Predictions of a model fitted to DFT for real and hypothetical materials

LaGaO₃(120) covered by Ni(001) / ML-r²SCAN+rVV10 (remark: this method failed a lab check) / reversible work per unit area to separate the interface into two free surfaces: 1.74 J m-2
Ni₆C (C2/m, monoclinic) / ML-r2SCAN / E_form: 0.09 eV per atom
W/diamond(001) stack / ML-r2SCAN / interface energy: 4.42 J m-2
WV on amorphous SiO2 / ML-r2SCAN (remark: a learned potential made the glass; this method failed a lab check) / Φ_m,eff: 4.04 eV
Fm-3m LaMg3(111) on I41/a BaMoO4(112), fit 2 / ML-r²SCAN+rVV10 with HSE06 band edges (remark: this method failed a lab check) / n-type SBH: 0.44 eV
Cu₂Cd₃O₅ (P2₁/c, monoclinic) / ML-r²SCAN+U+rVV10 / average linear thermal expansion coefficient at room temperature: 10.2 ppm/°C
amorphous Si₀.₇₅Y₀.₂₁B₀.₀₄O₁.₈₇₅ / ML-r2SCAN (remark: a learned potential made the glass) / static relative permittivity: 6.19
SrZnSi₃O₈ (P1̄, triclinic) / ML-r2SCAN / m_e*: 0.49 m_e
La₃Si₅ (Pnma, orthorhombic) / ML-r2SCAN / plasma frequency: 2.14 eV
amorphous Ti₀.₄₅B₀.₄₁Ta₀.₁₄O₁.₈₆₅ / ML-r²SCAN+rVV10 (remark: a learned potential made the glass) / Young's modulus: 81 GPa
SrLa₉Al₃Si₃Ru₄ (P2/m, monoclinic), (111) slab / ML-r2SCAN / electron work function: 2.78 eV
PbWO₄(001) covered by Cu(111) / ML-r²SCAN+rVV10 with HSE06 band edges / n-type SBH: 1.38 eV
Tm₅Mg₂Ta₁₈S₁₀ (I4/mmm, tetragonal), neutral S vacancy defect (VS), at the S-rich extreme / ML-r2SCAN / formation enthalpy: 4.09 eV
CaNiRhO₄ (C2/c, monoclinic) / ML-r²SCAN+U / modulus of elasticity in shear: 41.8 GPa
AlGaNi5Pt (P-1) / ML-r2SCAN / modulus of elasticity in shear: 77 GPa
Tl2SiTeMoSe (P-62m) / ML-r²SCAN+D4 / modulus of elasticity in shear: 18.8 GPa
ZnInGaO4 (Cmcm), Al on Zn's site, in the growth that favours it most / ML-r²SCAN with HSE06 band edges (remark: further charges may be stable) / defect formation energy E^f for a mid-gap Fermi level: -0.86 eV
InF₃(011̄2)/Ba₃MgNb₂O₉(011̄1) interface / ML-r²SCAN+rVV10 (remark: this method failed a lab check) / work per unit area to separate the interface into two free surfaces: 1.36 J m-2
cubic perovskite barium manganite / ML-HSE06, on the structure from r²SCAN+U / ε_∞: 7.60
La₂SrIr₃Sn₄ (P4̄m2, tetragonal) / ML-r2SCAN / plasma frequency: 3.41 eV
bilayer SiP2S6 / ML-r²SCAN+rVV10 (remark: this method failed a lab check) / energy per unit area required to separate the layers: 0.259 J m-2
Re₂Ru₃Os₂Ir₅ (Amm2, orthorhombic) / ML-r2SCAN / modulus of elasticity in shear: 238 GPa
amorphous Si49Ta41Y10 oxynitride with 18% N / ML-r2SCAN (remark: a learned potential made the glass) / predicted band gap including tail states: 2.93 eV
CsCd₂InTe₂S₂ (C2, monoclinic), (101) slab / ML-r²SCAN+rVV10 / ionization energy: 5.25 eV
Sr₃MgN₃ (P6₃/m, hexagonal), (101̄2) slab / ML-r2SCAN / electron work function: 2.48 eV
Zr₂N₂Te (Immm, orthorhombic) / ML-r2SCAN / m_e*: 0.49 m_e
amorphous Sb37Y26Sc23Al14 oxide / ML-HSE06 (remark: a learned potential made the glass) / predicted band gap including tail states: 4.43 eV
Fm-3m Pt(100) on R-3m MgCN2(01-12) / ML-r²SCAN+rVV10 with HSE06 band edges (remark: this method failed a lab check) / n-type SBH: 3.14 eV
ZnSe₂(100)/BaZnO₂(101̄0) interface / ML-r²SCAN+rVV10 (remark: this method failed a lab check) / work per unit area to separate the interface into two free surfaces: 1.11 J m-2
Ge2NiIr (P4/mmm) / ML-r2SCAN / modulus of elasticity in shear: 53 GPa
Ac₃AlO₆ (P2₁/c, monoclinic), neutral O vacancy defect (VO), at the O-rich extreme / ML-r2SCAN / formation enthalpy: 6.62 eV
K₆Ca₆B₁₂S₉O₂ (Immm, orthorhombic) / ML-r2SCAN / m_e*: 0.82 m_e